Output of a DFT surrogate for materials that may not exist (not first-principles results):

Calculations on Mo5Mn6N11 (R-3m, #166) with ML-r2SCAN meta-GGA yield a rigidity modulus of 140 GPa.
Calculations on PrFrF (R-3m) with ML-r2SCAN+rVV10 yield a rigidity modulus of 7.3 GPa.